Approximate values: calculated results with some random noise added.

Approximate r²SCAN+rVV10 with HSE06 band edges | a vertical SbI3/MoTe2 heterostructure of monolayers | conduction band offset of SbI3 with respect to MoTe2 | about -0.09 eV
[approximate r²SCAN+rVV10 with HSE06 band edges] The conduction band offset of WSe2 with respect to Cu2WS4 for a vertical WSe2/Cu2WS4 heterostructure of monolayers is about 0.29 eV.
The conduction band offset of antimonene with respect to WS2 that approximate r²SCAN+rVV10 with HSE06 band edges assigns to a vertical antimonene/WS2 heterostructure of monolayers is about 0.6 eV.
In approximate r²SCAN+rVV10 with HSE06 band edges, the conduction band offset of Mg(OH)2 with respect to PbFI associated with a vertical Mg(OH)2/PbFI heterostructure of monolayers is about 2.89 eV.
Density functional theory with approximate r²SCAN+rVV10 with HSE06 band edges puts the conduction band offset of Mo0.25W0.75Se2 with respect to ZrSe2 for a vertical Mo0.25W0.75Se2/ZrSe2 heterostructure of monolayers at about 1.03 eV.
Question: For a vertical MoSeTe/Mo0.5W0.5S2 heterostructure of monolayers, what is the conduction band offset of MoSeTe with respect to Mo0.5W0.5S2 in approximate r²SCAN+rVV10 with HSE06 band edges? Answer: about 0.5 eV.
Modelling a vertical PtTeS/WSeTe heterostructure of monolayers (remark: unreliable, as it has next to no gap) with approximate r²SCAN+rVV10 with HSE06 band edges, one finds that the conduction band offset of PtTeS with respect to WSeTe is -1.6 eV.
Based on approximate r²SCAN+rVV10 with HSE06 band edges, the conduction band offset of WSi2N4 with respect to SnS2 for WSi2N4 on SnS2 is estimated at about 1.79 eV.
The conduction band offset of ZrSeS with respect to Mo0.5W0.5Se2 obtained with approximate r²SCAN+rVV10 with HSE06 band edges for a vertical ZrSeS/Mo0.5W0.5Se2 heterostructure of monolayers is -0.81 eV.
Approximate r²SCAN+rVV10 with HSE06 band edges predicts the conduction band offset of MoSi2N4 with respect to PbFI for a vertical MoSi2N4/PbFI heterostructure of monolayers to be 0.06 eV.
If you need the conduction band offset of SnS with respect to SnS2 for a vertical SnS/SnS2 heterostructure of monolayers (remark: unreliable, as it has next to no gap), approximate r²SCAN+rVV10 with HSE06 band edges gives 0.9 eV.
In approximate r²SCAN+rVV10 with HSE06 band edges, the conduction band offset of GeSe with respect to WSe2 associated with a vertical GeSe/WSe2 heterostructure of monolayers is 0.6 eV.
